{"formula": "Ge7SbP2", "sg": "P-62m", "xc": "ML-DFT (r2SCAN)", "bulk modulus [GPa]": 42.1}
{"formula": "Y2Cu3Ru", "sg": "No. 166", "xc": "ML-DFT (r2SCAN)", "bulk modulus [GPa]": 115}